ML estimates for real and hypothetical materials (not first-principles results):

crystal & space group & theory & remark & estimated VBM–CBM gap [eV] \\
\hline
KRbNaGaSb$_{2}$ & P$\bar{4}$2$_{1}$m, No. 113 & ML-r2SCAN+rVV10 & - & 0.63 \\
NdY3Co9Ge7Ru & P2/c & ML-DFT-r2SCAN & 4f levels left out & 0.00 \\
Hf$_{2}$ZrAg & P$\bar{4}$m2, No. 115 & ML-DFT-r2SCAN & - & 0.00 \\
C$_{6}$H$_{8}$MnO$_{4}$S$_{2}$ & P2$_{1}$2$_{1}$2, No. 18 & ML-r2SCAN+rVV10 & - & 2.77 \\
Ag$_{2}$HgZn$_{2}$ & I4mm, No. 107 & ML-r2SCAN+rVV10 & - & 0.00 \\
Ba$_{23}$CuNb$_{4}$O$_{32}$ & Cm, No. 8 & ML-DFT-r2SCAN & - & 0.16 \\
V$_{5}$Ge & Cmmm, No. 65 & ML-r2SCAN+rVV10 & - & 0.00 \\
La$_{2}$Pr$_{2}$Dy$_{3}$Y$_{3}$Ge$_{8}$ & Cccm, No. 66 & ML-DFT-r2SCAN & 4f levels left out & 0.00 \\
SrLa$_{3}$Zn$_{2}$ & P4/mmm, No. 123 & ML-DFT-r2SCAN & - & 0.00 \\
ScMo2N3 & I-42m & ML-DFT-r2SCAN & - & 0.00 \\
K$_{6}$MgCl$_{8}$ & P6$_{3}$/mmc, No. 194 & ML-r2SCAN+rVV10 & - & 5.48 \\
Ti3PtCuAl10 & P4/mmm & ML-DFT-r2SCAN & - & 0.00 \\
Rb2HfO3 & Pnma & ML-DFT-PBEsol & - & 3.40 \\
RbLiCrO$_{4}$ & P6$_{3}$, No. 173 & ML-DFT-r2SCAN & - & 3.34 \\
YPd$_{5}$Au$_{7}$ & Imm2, No. 44 & ML-DFT-r2SCAN & - & 0.00 \\
Mg$_{2}$AlTaO$_{6}$ & Cc, No. 9 & ML-DFT-r2SCAN & - & 4.56 \\